Surrogate-model predictions

Formula & Symmetry & System & Theory & Remark & Result \\
\hline
diamond cubic Si & Fd-3m & P on Si's site next to interstitial Na & surrogate hybrid DFT (HSE06) & shallow levels aren't counted & (2+/0) transition level above the valence band 0.84 eV \\
α-quartz SiO2 & P3221 & Lu on Si's site next to Mg on Si's site & estimated hybrid DFT (HSE06) & shallow levels aren't counted & (2−/3−) triple acceptor level above the valence band 4.91 eV \\
monoclinic HfO$_2$ & - & niobium-indium pair ($\mathrm{Nb_{Hf}}$–$\mathrm{In_{Hf}}$) & ML-estimated hybrid DFT (HSE06) & shallow levels aren't counted & (+/0) donor level above the valence band 0.35 eV \\
α-Al$_2$O$_3$ & R$\bar{3}$c & manganese-lanthanum pair ($\mathrm{Mn_{i}}$–$\mathrm{La_{Al}}$) & ML-estimated hybrid DFT (HSE06) & shallow levels aren't counted & (4+/3+) transition level above the valence band 0.47 eV \\
zinc-blende CSi & - & fluorine-chlorine pair ($\mathrm{F_{i}}$–$\mathrm{Cl_{C}}$) & ML-predicted hybrid DFT (HSE06) & shallow levels aren't counted & (+/0) donor level above the valence band 2.08 eV \\
ordered Hf$_{0.5}$Zr$_{0.5}$O$_2$ & Pc & tantalum-phosphorus pair ($\mathrm{Ta_{Hf}}$–$\mathrm{P_{Zr}}$), long-range-ordered alloy & ML-estimated hybrid DFT (HSE06) & shallow levels aren't counted & (4−/6−) transition level above the valence band 5.5 eV \\
β-Ga$_2$O$_3$ & C2/m & zinc-indium pair ($\mathrm{Zn_{Ga}}$–$\mathrm{In_{Ga}}$) & estimated hybrid DFT (HSE06) & shallow levels aren't counted & (+/0) donor level above the valence band 0.65 eV \\
wurtzite AlN & P6$_3$mc & sodium-tin pair ($\mathrm{Na_{i}}$–$\mathrm{Sn_{Al}}$) & ML-hybrid DFT (HSE06) & shallow levels aren't counted & (2+/0) transition level above the valence band 3.76 eV \\
anatase (O$_2$Ti) & - & potassium-chromium pair ($\mathrm{K_{i}}$–$\mathrm{Cr_{i}}$) & ML-estimated hybrid DFT (HSE06) & shallow levels aren't counted & (4+/3+) transition level above the valence band 2.01 eV \\
monoclinic O$_2$Zr & - & carbon-tungsten pair ($\mathrm{C_{i}}$–$\mathrm{W_{Zr}}$) & estimated hybrid DFT (HSE06) & shallow levels aren't counted & (0/−) acceptor level above the valence band 3.68 eV \\
periclase (MgO) & - & phosphorus-aluminum pair ($\mathrm{P_{Mg}}$–$\mathrm{Al_{Mg}}$) & estimated hybrid DFT (HSE06) & shallow levels aren't counted & (−/2−) double acceptor level above the valence band 6.13 eV \\
rhombohedral AlLaO$_3$ & R$\bar{3}$c & calcium-carbon pair ($\mathrm{Ca_{La}}$–$\mathrm{C_{Al}}$) & estimated hybrid DFT (HSE06) & shallow levels aren't counted & (+/0) donor level above the valence band 0.69 eV \\
zinc-blende AsGa & - & hydrogen-zirconium pair ($\mathrm{H_{i}}$–$\mathrm{Zr_{Ga}}$) & ML-hybrid DFT (HSE06) & shallow levels aren't counted & (2+/0) transition level above the valence band 0.39 eV \\
alpha-GaN & - & iron-sulfur pair ($\mathrm{Fe_{i}}$–$\mathrm{S_{N}}$) & surrogate hybrid DFT (HSE06) & shallow levels aren't counted & (3+/2+) triple donor level above the valence band 0.32 eV \\
diamond-cubic Ge & - & sodium-chlorine pair ($\mathrm{Na_{i}}$–$\mathrm{Cl_{Ge}}$) & ML-hybrid DFT (HSE06) & shallow levels aren't counted & (+/0) donor level above the valence band 0.41 eV \\
sinoite (N$_2$OSi$_2$) & - & nitrogen-hafnium pair ($\mathrm{N_{O}}$–$\mathrm{Hf_{Si}}$) & ML-predicted hybrid DFT (HSE06) & shallow levels aren't counted & (−/3−) transition level above the valence band 6.38 eV \\
bixbyite In2O3 & Ia-3 & Be on In's site next to Si on O's site & ML-estimated hybrid DFT (HSE06) & shallow levels aren't counted & (3+/+) transition level above the valence band 2.33 eV \\